# Properties predicted by machine learning for materials that may not exist

ML-r²SCAN+rVV10 run on tantalum(111) (Im-3m)/tungsten(110) (Im-3m) finished: shortest distance across = 2.59 Å
ML-r²SCAN+rVV10 run on tin sesquisulfide (001) (Pnma)/LiPb(01-12) (R-3m) finished: shortest distance across = 2.42 Å